Values estimated by a neural network for known or invented materials

Zn3Ag6Si5Te12 (R3), H in an interstitial position (H_i) | an ML model of the study of a defect (r2SCAN, against HSE06's band edges) (remark: further charges may be stable) | defect formation energy E_f (EF at midgap, most favorable chemical potentials): 1.22 eV
Ba5Sc3H5Pd3 (I4/mcm) | ML-DFT-r2SCAN | plasma energy: 1.73 eV
SiLaTaOx glass (Si:La:Ta = 47:28:25) | ML-DFT-HSE06 (remark: a learned potential made the glass) | estimated band gap including tail states: 5.34 eV
MgTi3Si2N2 (I4/mmm) | ML-DFT-r2SCAN | bulk elastic modulus: 163 GPa